Surrogate-model predictions

Within ML-estimated r2SCAN+rVV10, fcc Co(110) on top of cubic Ir(110) is found to have an interfacial work of separation of 4.43 J/m².

Within ML-estimated r2SCAN+rVV10, orthorhombic PtGe(011) on top of tetragonal CoPt(101) is found to have an interfacial work of separation of 2.51 J/m².

hexagonal AuSn(10-11) on top of tetragonal HfO2(101) was studied in ML-estimated r2SCAN+rVV10 (remark: this method failed a lab check: work of separation), where its interfacial work of separation equals 0.71 J/m².

cubic Ir(110) on top of orthorhombic BaMgF4(010) was studied in ML-estimated r2SCAN+rVV10 (remark: this method failed a lab check: work of separation), where its interfacial work of separation equals 0.58 J/m².

cubic VH2(111) on top of orthorhombic TlAgTe(101) was studied in ML-estimated r2SCAN+rVV10 (remark: this method failed a lab check: work of separation), where its interfacial work of separation equals 0.61 J/m².

tetragonal ZrH2(101) on top of MAX-phase Ti2AlN(0001) was studied in ML-estimated r2SCAN+rVV10, where its interfacial work of separation equals 3.28 J/m².

Within ML-estimated r2SCAN+rVV10, L12 ScRh3(111) on top of β-Ta2N(10-10) is found to have an interfacial work of separation of 4.45 J/m².

Within ML-estimated r2SCAN+rVV10, the interface between Ce(111) and Mo2N(100) (remark: this method has passed no lab check, and failed one on pairs that react) is found to have an interfacial work of separation of 3.21 J/m².

Within ML-estimated r2SCAN+rVV10, trigonal TiS2(0001) on top of trigonal BaMg2Sb2(0001) is found to have an interfacial work of separation of 0.72 J/m².

tetragonal NbAs(101) on top of cubic TaN(100) was studied in ML-estimated r2SCAN+rVV10, where its interfacial work of separation equals 2.34 J/m².

tetragonal WSi2(001) on top of trigonal CaI2(0001) was studied in ML-estimated r2SCAN+rVV10 (remark: this method failed a lab check: work of separation), where its interfacial work of separation equals 0.29 J/m².

TaN(11-20) (P-6m2) on top of α-V2C(110) was studied in ML-estimated r2SCAN+rVV10, where its interfacial work of separation equals 5.03 J/m².

tetragonal Zr3Si(100) on top of cubic ZrMo2(100) was studied in ML-estimated r2SCAN+rVV10, where its interfacial work of separation equals 4.39 J/m².

hexagonal WB2(0001) on top of α-MoB(001) was studied in ML-estimated r2SCAN+rVV10, where its interfacial work of separation equals 6.04 J/m².

Within ML-estimated r2SCAN+rVV10, hexagonal NbB2(10-11) on top of cubic HoTl(110) is found to have an interfacial work of separation of 2.49 J/m².

Within ML-estimated r2SCAN+rVV10, tetragonal Bi2OS2(001) on top of cubic CdSe(100) is found to have an interfacial work of separation of 0.32 J/m².

Within ML-estimated r2SCAN+rVV10, the interface between Ba(110) and CoSi(001) (remark: this method has passed no lab check, and failed one on pairs that react) is found to have an interfacial work of separation of 2.18 J/m².

Within ML-estimated r2SCAN+rVV10, hexagonal VP(10-10) on top of tetragonal KN3(001) (remark: this method failed a lab check: work of separation) is found to have an interfacial work of separation of 0.6 J/m².

Within ML-estimated r2SCAN+rVV10, RuAl(110) on BiOCl(001) (matlockite structure) (remark: this method failed a lab check: a work of adhesion's change between two substrates) is found to have an interfacial work of separation of 0.51 J/m².

tetragonal MgF2(101) on top of hexagonal LiO(0001) was studied in ML-estimated r2SCAN+rVV10, where its interfacial work of separation equals 0.38 J/m².

Within ML-estimated r2SCAN+rVV10, Cmcm ScGe(001) on P63/mmc Zr(10-11) is found to have an interfacial work of separation of 2.73 J/m².

Within ML-estimated r2SCAN+rVV10, cubic ErSb(100) on top of cubic TiC(100) is found to have an interfacial work of separation of 1.64 J/m².

cubic CuI(110) on top of trigonal SiO2(10-11) was studied in ML-estimated r2SCAN+rVV10, where its interfacial work of separation equals 0.75 J/m².

Within ML-estimated r2SCAN+rVV10, Pm-3m TiTc(110) on P63/mmc Zr3Al3C5(0001) is found to have an interfacial work of separation of 3.09 J/m².